Estimates for ideal, clean interfaces

crystal  method  remark  work of separation [J/m²]
Fm-3m Li3Sb(100) on Pmn21 Te2SO7(010)  ML-estimated r²SCAN+rVV10  -  1.24
NbO (110) [Pm-3m]/Cs (100) [Im-3m] junction  ML-estimated r²SCAN+rVV10  -  0.72
Fm-3m Yb(111) on P63/mmc Zr3Al3C5(0001)  ML-estimated r²SCAN+rVV10  -  2.11
YSb (100) [Fm-3m]/V2AlC (0001) [P6_3/mmc] junction  ML-estimated r²SCAN+rVV10  -  2.6
CaGeN2 (110) [I-42d]/La2O3 (01-11) [P-3m1] junction  ML-estimated r²SCAN+rVV10  -  1.31
TaSi2 (10-10) [P6_422]/MgWO4 (010) [P2/c] junction  ML-estimated r²SCAN+rVV10  this method failed a lab check: work of separation  1.19
Cd (0001) on a NbB (010) substrate  ML-estimated r²SCAN+rVV10  this method has passed no lab check, and failed one on pairs that react  2.62
NiGe (001) [Pnma]/Ca2Sn (100) [Pnma] junction  ML-estimated r²SCAN+rVV10  this method failed a lab check: work of separation  1.52
Pd(111) on Bi2O3(010) (bismite structure)  ML-estimated r²SCAN+rVV10  this method failed a lab check: a work of adhesion's change between two substrates  1.03
W (100) [Im-3m]/YSi (001) [Cmcm] junction  ML-estimated r²SCAN+rVV10  -  3.85
Nb3Al2C (110) [P4_132]/Co2FeSi (110) [Fm-3m] junction  ML-estimated r²SCAN+rVV10  -  4.3
ZrSi2 (001) [Cmcm]/TbMg (100) [Pm-3m] junction  ML-estimated r²SCAN+rVV10  -  2.75